Machine-learning estimates, not calculations

According to estimated HSE06, Br on Si's site next to Sn on Si's site in Si-I has a Fermi-level-dependent binding energy at the conduction band's bottom of 0.33 eV.

At the estimated HSE06 level, the Li_i defect and substitutional Mo on the Hf site side by side in monoclinic HfO2 (space group P21/c) shows a binding energy associated with Mo_Hf(+2) + Li_i(+1) → Mo_Hf–Li_i(+3) of -0.26 eV.

At the estimated HSE06 level, a complex of carbon on the nitrogen site and hafnium on the gallium site in wurtzite GaN shows a binding energy of the complex formed via C_N(0) + Hf_Ga(+1) → C_N–Hf_Ga(+1) of 0.03 eV.

According to estimated HSE06, Ga on In's site next to W on In's site in zinc-blende InP (remark: shallow levels aren't counted) has a ε(+2/+1) measured down from the conduction band edge of 0.65 eV.

According to ML-predicted HSE06, As on Ga's site next to Ge on In's site in InGaZnO4 (space group P2/m) (an ordered alloy) (remark: shallow levels aren't counted) has a E(+3/+1) − E_VBM of 2.42 eV.

According to surrogate HSE06, a complex of Na occupying one Al site and the Sc_Al substitutional defect at nearest-neighbour separation in wurtzite AlN (space group P63mc) (remark: shallow levels aren't counted) has a (-1/-2) level measured from the valence band maximum of 1.72 eV.

According to ML-estimated HSE06, a nearest-neighbor pair of a Cu atom at an interstitial site and a Si_Al substitution in α-Al2O3 has a defect-pair binding energy for Si_Al(-1) + Cu_i(-1) → Si_Al–Cu_i(-2) of 2.17 eV.

At the surrogate HSE06 level, a complex of interstitial vanadium and substitutional N on the As site in cubic gallium monoarsenide shows a pair binding energy ((N_As–vanadium_i)^{2+} formed from N_As^{0} + vanadium_i^{2+}, positive = bound) of 0.19 eV.